Approximate values from a learned model for real and hypothetical materials:

Calculations on GeSi8C9 (P31m, no. 157) with ML-DFT (r2SCAN) yield a vibrational contribution to the free energy at 1000 K of -58 meV/atom.
With ML-DFT (r2SCAN), we obtain for HfIrAs (Pca21) a vibrational contribution to the free energy at 1000 K of -420 meV/atom.
With ML-r²SCAN+U, we obtain for Tl3Ga2Co2NiF17 (P4/mbm, no. 127) a vibrational contribution to the free energy at 1000 K of -331 meV/atom.
Calculations on CaSe2O5 (Pbcn, no. 60) with ML-DFT (r2SCAN) yield a vibrational contribution to the free energy at 1000 K of -263 meV/atom.
Calculations on Fe3Sn2S2 (R-3m) with ML-DFT (r2SCAN) yield a vibrational contribution to the free energy at 1000 K of -388 meV/atom.
Calculations on Rb2SnF6 (P-3m1, no. 164) with ML-DFT (r2SCAN) yield a vibrational contribution to the free energy at 1000 K of -370 meV/atom.
With ML-DFT (r2SCAN), we obtain for SrMgPt (Pnma, no. 62) a vibrational contribution to the free energy at 1000 K of -468 meV/atom.
With ML-DFT (r2SCAN), we obtain for LaSn2 (Fd-3m, no. 227) a vibrational contribution to the free energy at 1000 K of -542 meV/atom.